Properties predicted by machine learning for materials that may not exist (not simulated directly).

| formula | functional | ΔG<sub>seg</sub> (bulk → GB) [eV] |
|---|---|---|
| S in Cu at 750 K | ML-DFT (r2SCAN) | -0.95 |